Estimated by a model fitted to DFT

Compound; Symmetry; Case; Functional; Association energy for La_Al^{0} + V_O^{0} -> (La_Al-V_O)^{0} (isolated defects minus complex) [eV]
theta-Al2O3; C2/m; La on Al's site next to a vacancy of O; ML-HSE06 hybrid DFT; 0.95